Machine-learning estimates, not calculations

ML-estimated HSE06 hybrid DFT predicts that a copper–oxygen defect pair (Cu_i–O_i) in orthorhombic hafnia (Pca2_1, No. 29) has a binding energy for neutral pair from neutral constituents (positive if bound) of 3.89 eV.
ML-HSE06 hybrid DFT predicts that indium interstitial migration in 4H-silicon carbide (3+ charge state) has a migration barrier of 2.13 eV.